Estimated by a model fitted to DFT

Crystal  Symmetry  Case  Method  Complex binding energy ((Fe_Si-P_Si)^• formed from Fe_Si^× + P_Si^•, > 0 is attractive) [eV]
diamond cubic Si  Fd-3m  Fe on Si's site next to P on Si's site  ML-estimated DFT-HSE06  0.36